Values estimated by a neural network for known or invented materials.

Calculations on non-crystalline Si28Te10Al2O21.6N38.4 with ML-DFT (r2SCAN) (remark: a learned potential made the glass) yield a dielectric constant κ (static) of 9.9.
With ML-DFT (r2SCAN), we obtain for a (001) slab of LaAu5Al2 intermetallic (Immm) a surface energy of 1.02 J/m².
With ML-r²SCAN with HSE06 band edges, we obtain for a N substitutional on Se in copper gallium aluminum selenide (Cu2GaAlSe4) (I-42m) (remark: further charges may be stable) an acceptor ionization energy (0/−) of 0.32 eV.
With ML-r²SCAN with hybrid band edges, we obtain for amorphous Hf0.6Sm0.4O1.8 on Si3Ge (remark: a learned potential made the glass; this method failed a lab check; 4f levels left out) a CBO (Hf0.6Sm0.4O1.8 − Si3Ge) of 1.94 eV.
Calculations on a (211) slab of zirconium niobium nitride (Zr6NbN8) (Ama2) with ML-DFT (r2SCAN) yield a surface energy of 1.89 J/m².
Calculations on PbHfTiSnO6 (R3m) with ML-DFT (r2SCAN) yield a static dielectric constant of 78.
Calculations on Ag1 Al1 As4 Ge2 (I-4) with ML-r²SCANh yield an estimated energy gap of 0.72 eV.
With ML-DFT (r2SCAN), we obtain for the (101) surface of Li3MnPdO6 (C2) a vacuum work function of 5.68 eV.